Wherever a method is named below, the value is a machine-learned estimate of what it would give, not a calculation or measurement. Some random noise has been added.

We report the ML-estimated HSE E_bind (neutral pair from neutral constituents, energy cost of separating the pair) for a substitutional barium impurity next to a substitutional arsenic impurity (Ba(Ge)–As(Ge)) in Ge as about 2.0 eV.
For a system consisting of interstitial oxygen added to the vacancy-centred N4V cluster in α-germanium (remark: all defects neutral), the ML-estimated HSE stepwise interstitial binding energy is 1.58 eV.
System: the cobalt-nickel pair (Co(Si)–Ni(i)) in zincblende SiGe (F-43m, ordered arrangement of the alloy atoms); functional: ML-estimated HSE; binding energy E_b (positive = bound) for neutral pair from neutral constituents: 1.7 eV.
Property: binding energy (positive if they attract) (between neutral defects); system: a complex of a hydrogen interstitial defect and a manganese interstitial defect (Hᵢ–Mnᵢ) in zinc-blende SiGe (alloy with ordered site occupancy); ML-estimated HSE value: about 1.4 eV.
We consider interstitial gold bound to the vacancy-dopant cluster Bi3V in Ge, for which the ML-estimated HSE attachment energy (one extra neutral interstitial joining a neutral cluster, positive if bound) is about 2.3 eV.
For the dopant-decorated vacancy Mg2V in silicon-I with the sodium interstitial attached, ML-estimated HSE gives the interstitial binding energy (relative to the existing neutral cluster and a distant neutral interstitial, positive if bound) as about 2.0 eV.
For a system consisting of a pair made of a Cr-for-Si substitution and a Cr-for-Si substitution in zinc blende Si0.5Ge0.5 (chemically ordered alloy), the ML-estimated HSE binding energy (positive if they attract) (between neutral defects) is about 0.1 eV.
Turning to the (V(Si) + Cr(Si)) complex in zinc-blende SiGe (F4̄3m, ordered alloy phase), the ML-estimated HSE binding energy (positive if they attract) (between neutral defects) amounts to about 0.7 eV.
The ML-estimated HSE result for the binding energy (positive if they attract) (between neutral defects) of a Ga–Na defect pair (Ga<sub>Ge</sub>–Na<sub>i</sub>) in zinc-blende SiGe (F-43m, an ordered alloy) is 1.39 eV.
For reference, the ML-estimated HSE vacancy-dopant cluster binding energy (amount by which the neutral cluster lies below all its isolated neutral parts) for a monovacancy with three Se and one As substituted in its first shell in Ge is 7.9 eV.
For the Cu(i)–Mo(i) center in Ge, the binding energy (positive if they attract) (between neutral defects) expected from ML-estimated HSE is about 0.5 eV.
